# Approximate values from a learned model for real and hypothetical materials (not calculations)

AlSe₂ (P1̄)
functional: ML-r2SCAN+rVV10
effective mass of holes: 1.2 m_e

C18H8N2 (P21/c)
functional: ML-r2SCAN+rVV10
effective mass of holes: 4 m_e

K₂Ni(H₂S₂O₇)₂·2H₂O (P1̄)
functional: ML-r2SCAN+U
effective mass of holes: 16 m_e

Ca₃Mn₂O₆ (I4/mmm)
functional: ML-r2SCAN+U
effective mass of holes: 2.2 m_e

KSi₂As₂ (Immm)
functional: ML-r2SCAN+rVV10
effective mass of holes: 0.7 m_e

C₂₈H₃₀N₄O₄ (P4/m)
functional: ML-r2SCAN+rVV10
effective mass of holes: 9 m_e

Bi2SBr8 (P2/c)
functional: ML-r2SCAN+rVV10
effective mass of holes: 4 m_e

Cs₂ZnFe(CN)₆ (Fm3̄m)
functional: ML-r2SCAN meta-GGA
effective mass of holes: 4 m_e

Zn₂Be₂Te₃S (C2)
functional: ML-HSE06 with spin-orbit coupling where it matters, averaged at 300 K, over all directions
average effective mass of holes with the HSE06 hybrid functional: 0.4 m_e

BaZrWN₄ (P2₁/m)
functional: ML-r2SCAN meta-GGA
effective mass of holes: 1.7 m_e

Ba₄Ta₆Zn₅O₂₄ (P6₃cm)
functional: ML-r2SCAN meta-GGA
effective mass of holes: 6 m_e

CuMn₂TlS₄ (I4̄2m)
functional: ML-r2SCAN meta-GGA
effective mass of holes: 1.8 m_e